{"formula": "ThS2O6", "sg": "P2_1/c", "xc": "ML-HSE06", "estimated band gap E_g [eV]": 5.75}
{"formula": "La8Ga2Sn", "sg": "C2/m", "xc": "ML-r²SCAN", "room-temperature resistivity [uOhm cm]": 193}
{"formula": "TiAlCu2Ir4Rh4", "sg": "Cmc2_1", "xc": "ML-r²SCAN", "ħω_p [eV]": 3.54}
{"formula": "Ta(110) on Mo2C(110) (ζ-Fe2N structure)", "xc": "ML-r2SCAN+rVV10", "remark": "this method failed a lab check", "work of separation (WoS) [J m⁻²]": 4.90}
{"formula": "ZnSc2O4", "sg": "Fd-3m", "case": "zinc-site gadolinium", "xc": "ML-r2SCAN with HSE06 band edges", "remark": "further charges may be stable; 4f levels left out", "trap level E_t − E_v (+/0) [eV]": 4.88}
{"formula": "Sc4Zn7Ni7", "sg": "P2_12_12", "case": "(010) slab", "xc": "ML-GGA-PBEsol", "surface energy per unit area [J m⁻²]": 1.64}
{"formula": "LaN (100) covered by rhombohedral GeTe (11-20), fit 2", "xc": "ML-r2SCAN+rVV10", "remark": "this method failed a lab check", "work of interfacial separation [J m⁻²]": 0.95}
{"formula": "V3Pd on Si(001), with segregated Ge", "xc": "ML-r²SCAN", "interfacial energy per unit area (γ_int) [J m⁻²]": 0.36}